Machine-learning estimates, not calculations

formula	functional	remark	work of separation (WoS) [J/m²]
Fd-3m LuRh2(110) on P63/mmc Ti2AlN(0001)	estimated r2SCAN+rVV10	-	4.91
CaHCl(001)/SbI₃(10-11)	estimated r2SCAN+rVV10	-	0.18
HfMo₂(111)/TaB₂(10-12)	estimated r2SCAN+rVV10	-	4.71
Pm-3m SrHg(100) on Pnma CaZrO3(010)	estimated r2SCAN+rVV10	this method failed a lab check: work of separation	1.63
NdTe(100)/cubic La(111)	estimated r2SCAN+rVV10	-	1.31
AlB₂(0001)/Li₂CeP₂(0001)	estimated r2SCAN+rVV10	this method failed a lab check: work of separation	0.57
InGaAs₂(112) [zincblende (110)]/Cu₂ZnSiTe₄(110)	estimated r2SCAN+rVV10	-	0.74
NiSi₂(111)/CoAl₂O₄(110)	estimated r2SCAN+rVV10	this method failed a lab check: work of separation	1.46
Mo₃Ga(110)/PdGa(110)	estimated r2SCAN+rVV10	-	4.62
Co₂Al₉(001)/CsAu(100)	estimated r2SCAN+rVV10	this method failed a lab check: work of separation	1.41
Pm-3n V3Sb(100) on Fm-3m Tl2PtCl6(100)	estimated r2SCAN+rVV10	this method failed a lab check: work of separation	1.68
V₅Si₃(100)/Sr₂Nb₅O₉(001)	estimated r2SCAN+rVV10	-	2.32
MnAl(201)/SrSn(111)	estimated r2SCAN+rVV10	-	1.51
BaMoO₃(110)/CaSnF₆(01-12)	estimated r2SCAN+rVV10	this method failed a lab check: work of separation	1.35
SrMg(100)/YF₃(010)	estimated r2SCAN+rVV10	this method failed a lab check: work of separation	0.6
LaCuOS(001)/Si(100)	estimated r2SCAN+rVV10	-	2.55